| formula | symmetry | case | method | result |
|---|---|---|---|---|
| Pt | Im-3m | dilute N solute | ML-r2SCAN | heat of solution from its element 2.36 eV |
| tetragonal Ni₄PdSc₅ | P4/mmm, tetragonal | - | ML-r2SCAN | formation energy -0.61 eV per atom |